Estimates, from a fitted model

Columns: ML-estimated bandgap [electron volts]; ML-estimated high-frequency dielectric constant
Na2In2SnS6 = 2.65, 4.58
CsDy₀.₉₅Y₀.₀₅O₂ = 4.53, 3.70
Mn₀.₂₅Co₀.₇₅O = 2.86, 5.3
K2.85Rb0.15B6FO10 (space group R3m) = 6.85, 2.22
CsTi₀.₄₁W₁.₅₉O₆ = 3.37, 4.19
In₀.₅₃Ga₀.₂₉₆Sc₀.₀₇₄Al₀.₁As = 1.05, 10.8
CuTb₂SbS₅ = 1.59, 8.9
Fe₁.₂Bi₀.₈O₃ = 1.96, 5.5
Bi(MnO2)3 = 1.29, 6.7
ZnSiSe3 = 2.71, 6.6
CuVRb₂Se₄ = 1.42, 5.3
TaTbSr₂O₆ (space group P2₁/c) = 4.44, 4.03
Tl₄Nb₂O₁₁ = 2.45, 5.9
NbS₄Ag₃ (space group P4̄3m) = 2.46, 4.81
Sr(InSe2)2 = 2.38, 6.0
Co₃P₂S₈ = 1.89, 6.8
Na₂Sn₃Sb₂S₁₀ = 1.88, 7.0
AsLi₀.₄₅Na₀.₅₅Se₂ = 1.58, 7.8
Nb₀.₆Mo₁.₄SCl₂ = 1.08, 8.8
Ge2Te4As2Se = 0.73, 41.9
HC₃SBr₂N = 2.44, 3.91
SiTeSe₄ = 1.43, 9.4
V₆Sr₃N₈O₆ = 1.26, 6.0
SmKSe₂ = 2.95, 5.1
Se₂.₇₃S₀.₂₇SbBi (space group Pnma) = 0.90, 16.4
SeO = 3.07, 4.50
Pb0.5Sr0.5Se = 1.47, 8.7
AgTl₂NbS₄ (space group P2₁/c) = 2.09, 6.8
KBi(MoO4)2 (space group C2/c) = 2.97, 4.61
Fe₂Eu₂CaS₇ = 0.86, 8.4
AuMnSe₃V = 0.72, 12.8
SmIn₀.₃Y₀.₇O₃ = 4.66, 3.91